Surrogate-model predictions for possibly hypothetical materials (not first-principles results)

amorphous zinc lanthanum lead oxide (La/(Zn+La+Pb) = 0.28, Pb/(Zn+La+Pb) = 0.22) was studied in ML-r2SCAN meta-GGA (remark: a learned potential made the glass), where its static relative permittivity ε_r equals 18.8.

Within ML-r2SCAN meta-GGA, amorphous Nb38Al37Lu14Bi11 oxide (remark: a learned potential made the glass) is found to have a static relative permittivity ε_r of 16.4.

amorphous tantalum bismuth oxide (Bi/(Ta+Bi) = 0.09) was studied in ML-r2SCAN meta-GGA (remark: a learned potential made the glass), where its static relative permittivity ε_r equals 20.3.

Within ML-r2SCAN meta-GGA, amorphous Te40Ge30S24As6 (remark: a learned potential made the glass) is found to have a static relative permittivity ε_r of 17.2.

Within ML-r2SCAN meta-GGA, amorphous hafnium boron oxide (B/(Hf+B) = 0.22) (remark: a learned potential made the glass) is found to have a static relative permittivity ε_r of 15.9.

amorphous Lu–Si–Sb (10 at.% Lu, 36 at.% Si and 54 at.% Sb) was studied in ML-r2SCAN meta-GGA (remark: a learned potential made the glass), where its static relative permittivity ε_r equals 22.7.

Within ML-r2SCAN meta-GGA, amorphous silicon indium niobium bismuth oxide (In/(Si+In+Nb+Bi) = 0.29, Nb/(Si+In+Nb+Bi) = 0.19, Bi/(Si+In+Nb+Bi) = 0.1) (remark: a learned potential made the glass) is found to have a static relative permittivity ε_r of 11.2.

amorphous Si72Hf28 oxynitride with 70% N was studied in ML-r2SCAN meta-GGA (remark: a learned potential made the glass), where its static relative permittivity ε_r equals 11.4.

Within ML-r2SCAN meta-GGA, amorphous Ge–Te–Se (18 at.% Ge, 31 at.% Te and 51 at.% Se) (remark: a learned potential made the glass) is found to have a static relative permittivity ε_r of 13.9.

Within ML-r2SCAN meta-GGA, amorphous titanium tin silicon oxide (Ti0.44Sn0.32Si0.24O2) (remark: a learned potential made the glass) is found to have a static relative permittivity ε_r of 14.2.

Within ML-r2SCAN meta-GGA, amorphous WSiON (18.1 at.% W, 14.8 at.% Si, 33.6 at.% O and 33.6 at.% N) (remark: a learned potential made the glass) is found to have a static relative permittivity ε_r of 12.2.

Within ML-r2SCAN meta-GGA, amorphous Y32Te42Se15S11 (remark: a learned potential made the glass) is found to have a static relative permittivity ε_r of 22.0.